Machine-learning estimates, not calculations

When Zn(10-10)/Ta4N5(100) is calculated with ML-estimated r2SCAN+rVV10, the work of separation (WoS) is 1.78 J m⁻².